# ML estimates for materials that may not exist (not first-principles results)

At the ML-r2SCAN with HSE06 band edges level, copper at an interstitial site (Cu<sub>i</sub>) in polar orthorhombic hafnium(IV) oxide (Pca2<sub>1</sub>) (remark: further charges may be stable) shows a (1+/0) charge transition level above the VBM of 4.58 eV. According to ML-r2SCAN+rVV10, 2L-CoS<sub>2</sub>Cl<sub>2</sub> (remark: this method failed a lab check) has a work of separation of 0.237 J m⁻². According to ML-HSE06, on the structure from r2SCAN+U, PbCoPaO5 (C2/c) has an optical dielectric constant of 4.87. At the ML-DFT (r2SCAN) level, the K<sub>2</sub>LiLa<sub>3</sub>TlSb<sub>3</sub>As(100) surface (Ibam) shows a vacuum work function of 2.95 eV.